Estimated by a model fitted to DFT

4H-silicon carbide, As substituting for Si neighboring the K interstitial (As_Si–K_i) by estimated hybrid DFT (HSE06) → binding energy (positive if they attract) (As_Si(+1) + K_i(+1) → As_Si–K_i(+2)) -0.44 eV
zircon-type hafnium orthosilicate, Mn substituting for Hf neighboring a Si vacancy defect (Mn_Hf–v_Si) by surrogate hybrid DFT (HSE06) → binding energy (positive if they attract) (Fermi level at mid-gap) -0.34 eV
monoclinic HfO2 in P21/c, Mn on Hf's site next to interstitial Mn by surrogate hybrid DFT (HSE06) → binding energy (positive if they attract) (Mn_Hf(0) + Mn_i(+3) → Mn_Hf–Mn_i(+3)) 1.38 eV
cadmium telluride, Be substituting for Cd neighboring Hf substituting for Cd (Be_Cd–Hf_Cd) by ML-predicted hybrid DFT (HSE06) → binding energy (positive if they attract) (Fermi level at the conduction band's bottom) 0.09 eV